Estimates, from a fitted model

# ML-estimated refractive index n
Ba<sub>0.8</sub>Ca<sub>0.2</sub>F<sub>2</sub> is 1.48
Mg<sub>2</sub>Fe<sub>2</sub>P<sub>4</sub>PdO<sub>15</sub> is 1.76
Y<sub>0.03</sub>Sc<sub>0.97</sub>PO<sub>4</sub> is 1.83
KH2PF6O is 1.32
CSN is 1.85
cesium trifluorozincate is 1.51
Rb<sub>0.02</sub>K<sub>0.98</sub>ZnF<sub>3</sub> is 1.47
ZrH<sub>2</sub>Se<sub>3</sub> is 2.71